Every entry in this file is a machine-learned estimate of what the listed functional would return, not a calculated or measured result. Some random noise has been added.

The surrogate r2SCAN relaxed adhesion energy (work per area to split the interface, minimized over which surface keeps the impurity) for Bi(0001) on B-type pentoxide-type Nb2O5(111) with 2.0e14 atoms/cm² of O between them (remark: not checked against measurements) is 0.10 J/m2.
Checked the surrogate r2SCAN interfacial segregation energy (energy at the preferred interface site, taking the semiconductor interior as zero) for HfN on Si(110) with the Zn interstitial at the interface (remark: an idealized interface) and got about -1.56 eV.
In this work, the defect-pair binding energy for a single As atom replacing Ce in the first coordination shell of an extra Pt atom between lattice sites in fluorite CeO2 (remark: all defects neutral) at the surrogate HSE06 level is 3.9 eV.
This section concerns an added Co atom on top of the layer immediately neighbouring Sc substituting for Te in monolayer MoTe2, whose binding energy (energy released when two neutral defects form a neutral pair) in surrogate HSE06 is 1.71 eV.
We report the surrogate r2SCAN relaxed film-substrate work of separation for AgMg(110) deposited over F at an areal density of 5.8 nm^-2 on CuAl2-type W2B(101) (remark: not checked against measurements) as 1.2 J/m2.
This section concerns the 1NN complex of La occupying one Sr site with one Sn atom in place of a host Sr atom in SrTiO3 (remark: all defects neutral), whose defect-defect binding energy in surrogate HSE06 is 0.85 eV.
According to surrogate HSE06, the binding energy (drop in energy from two distant neutral defects to one neutral pair) for the first-neighbour pair formed by In occupying one Si site and an empty Ge lattice site in SiGe (F-43m) equals 1.55 eV.
Surrogate HSE06 cumulative binding energy for a cluster of three Te substituted next to a vacancy in silicon (remark: all defects neutral): 8.51 eV.
Applied to the S interstitial at the interface of Ge(001) with an overlayer of Ti5Si3 (remark: an idealized interface), surrogate r2SCAN gives the interface segregation energy (referenced to the dopant inside the semiconductor, negative if the best interface site attracts it) as -2.06 eV.
The short answer is that the surrogate HSE06 pair binding energy (energy of the isolated neutral defects minus that of the neutral pair) for one O atom in an interstitial position and the Ge-on-Hf substitution side by side in HfZrO4 (Pc) is about 0.1 eV.
